# Predictions of a model fitted to DFT for materials that may not exist (not simulated directly)

formula; space group; system; functional; remark; transition level above valence band (+1/0) [eV]
Na3Tm2InSe6; C2/m; Sn on In's site; ML-HSE06 hybrid DFT; "further charges may be stable; 4f levels left out"; 1.17
monoclinic InSe (indium(II) selenide); C2/m; I-on-Se substitution; ML-r²SCAN+rVV10 with HSE06 band edges; further charges may be stable; 1.57
monoclinic KHfS2F; P21/m; Cl-on-S substitution; ML-HSE06 hybrid DFT; further charges may be stable; 2.71
Ca2Cd2P2Se; R-3m; Cr on Cd's site; ML-DD-RSH-CAM; further charges may be stable; 0.30
orthorhombic ordered In0.5Al0.5N; Pna21; Ti-on-In substitution; ML-r²SCAN with HSE06 band edges; further charges may be stable; 2.67
monoclinic InBiSe; Pm; vacancy on the Bi sublattice; ML-HSE06 hybrid DFT; further charges may be stable; 0.32
kesterite copper zinc tin sulphide; -; Sb-on-Sn substitution; ML-r²SCAN with HSE06 band edges; further charges may be stable; 0.66
MgGe2B12; Pnma; Ge vacancy; ML-r²SCAN with HSE06 band edges; further charges may be stable; 0.88
orthorhombic Pr2ThS5; Pnma; Cl-on-S substitution; ML-r²SCAN with HSE06 band edges; "further charges may be stable; 4f levels left out"; 2.06
cubic Sr2NF (strontium nitride fluoride); Fd-3m; S-on-N substitution; ML-r²SCAN with HSE06 band edges; further charges may be stable; 2.35
Cd4BeO5; Cmc21; interstitial Cd; ML-DD-RSH-CAM; further charges may be stable; 2.47
rhombohedral LaAgTeS; R-3m; Te antisite on the S site; ML-HSE06 hybrid DFT; further charges may be stable; 0.01
orthorhombic Ba4AgAuO6; Cmcm; Au antisite on the Ba site; ML-r²SCAN with HSE06 band edges; further charges may be stable; 0.41
AgCuCdSiTe4; I-4; P on Si's site; ML-r²SCAN+rVV10 with HSE06 band edges; further charges may be stable; 0.57
Mg2BeTe3; Cmc21; Te on Mg's site; ML-r²SCAN+rVV10 with HSE06 band edges; further charges may be stable; 0.73
Cu2WS4; I-42m; Nd on Cu's site; ML-r²SCAN+rVV10 with HSE06 band edges; "further charges may be stable; 4f levels left out"; 1.84